# Machine-learning estimates for real and hypothetical materials (not simulated directly)

Ca4Mg2AsP3 [P21] by ML-r2SCAN+rVV10 → electron mass (along c) 0.80 m_e
LiFeRuO4 [R3] by ML-r2SCAN+U → electron mass (along c) 3.9 m_e
Fe2OCl3 [Amm2] by ML-r2SCAN+U → electron mass (along c) 25.3 m_e
CrHfGeO6 [P4_2nm] by ML-r2SCAN+U → electron mass (along c) 10.4 m_e
Sr2BaV2O8 [R-3m] by ML-r²SCAN → electron mass (along c) 2.9 m_e
Sr2MgMoN4 [Pmmn] by ML-r²SCAN → electron mass (along c) 1.46 m_e
Rb2Mg2Fe4COF17 [P-1] by ML-r2SCAN+U → electron mass (along c) 20.0 m_e
Sr3CdSb2As6O16 [Pmm2] by ML-r²SCAN → electron mass (along c) 1.28 m_e
pseudo-hollandite TlCr5S8 by ML-r²SCAN → electron mass (along c) 2.15 m_e
AgBa4O4F [P4/n] by ML-r2SCAN+rVV10 → electron mass (along c) 1.56 m_e
KCu2MoBr8 [P-1] by ML-r2SCAN+U+rVV10 → electron mass (along c) 5.6 m_e
Na2HfH6Pd2O8 [P2_1/m] by ML-r²SCAN → electron mass (along c) 1.75 m_e
Rb6AsP [P-6m2] by ML-r2SCAN+rVV10 → electron mass (along c) 0.170 m_e
Cs2V4Fe3O13 [P2_1] by ML-r2SCAN+U → electron mass (along c) 20.1 m_e
Ba4CrPbS6F4 [Pnma] by ML-r²SCAN → electron mass (along c) 12.9 m_e
Zn2P2Se6 [R-3] by ML-r2SCAN+rVV10 → electron mass (along c) 0.47 m_e